Task: estimate the ML-DFT (r2SCAN) result for Y3Fe2Ni4 in P-42m.
Answer: resistivity–mean free path product along the worst axis 39.7 ×10⁻¹⁶ Ω m²

Q: What does ML-DFT (r2SCAN) give for Cu54Au11 in P-6?
A: The resistivity–mean free path product along the worst axis is 11.2 ×10⁻¹⁶ Ω m².

Q: What does ML-DFT (r2SCAN) give for Hf2YMg2 in C2/c?
A: The resistivity–mean free path product along the worst axis is 35.6 ×10⁻¹⁶ Ω m².

Q: What does ML-DFT (r2SCAN) give for tetragonal W12GaPd3 in P4/mmm, no. 123?
A: The resistivity–mean free path product along the worst axis is 27.9 ×10⁻¹⁶ Ω m².